Rough figures, taken from calculations and perturbed at random

Formula	System	Functional	Remark	Equilibrium binding energy at mid-gap [eV]
wurtzite ZnO	Li replacing a Zn atom paired with a Li_i interstitial	approximate HSE06	Li_Zn probably holds its hole too weakly here	0.76